Surrogate-model predictions

We ran ML-estimated HSE06 on a complex of the Nb-on-Hf substitution and substitutional Si on the Hf site at nearest-neighbour separation in o-HfO2 (Pca21) and found that its energy released by the reaction Nb_Hf(0) + Si_Hf(0) → Nb_Hf–Si_Hf(0) is 0.17 eV.
We ran surrogate HSE06 on a vacancy of O next to interstitial Cu in α-Al2O3 and found that its neutral binding energy is 2.91 eV.
We ran ML-estimated HSE06 on S at a site normally held by N paired with Mn at a site normally held by Ga at nearest-neighbour distance in wurtzite GaN and found that its binding energy (positive if they attract) (Fermi level at mid-gap) is 0.85 eV.
We ran surrogate HSE06 on a complex of substitutional Ca on the C sublattice and substitutional Ti on the Si sublattice in 4H-SiC (P63mc) (remark: shallow levels aren't counted) and found that its E(+3/+2) − E_VBM is 0.19 eV.
When nickel migration by the interstitial mechanism in ZrO2 (P42/nmc) (tetragonal, charge +2) is calculated with estimated r2SCAN, the diffusion barrier is 2.15 eV.
When Co at an interstitial site directly beside Be on the Ga sublattice in β-Ga2O3 (C2/m) is calculated with estimated HSE06 (remark: shallow levels aren't counted), the +1/0 ionization level above the VBM is 3.12 eV.